Estimated by a model fitted to DFT

Within surrogate r2SCAN+rVV10, cobalt monosilicide (100) [P2₁3] deposited on chromium(111) [Im3̄m] is found to have a separation work of 3.7 J/m^2. Ti₂AlC(0001) [P6₃/mmc] deposited on LuRh₂(100) [Fd3̄m] was studied in surrogate r2SCAN+rVV10, where its separation work equals 4.34 J/m^2. Ca₄Bi₂O(001) [I4/mmm] deposited on sodium bromide (100) [Fm3̄m] was studied in surrogate r2SCAN+rVV10, where its separation work equals 0.32 J/m^2. B₁₃C₂(011̄2) [R3̄m] deposited on titanium diantimonide (101) [I4/mcm] was studied in surrogate r2SCAN+rVV10, where its separation work equals 2.53 J/m^2.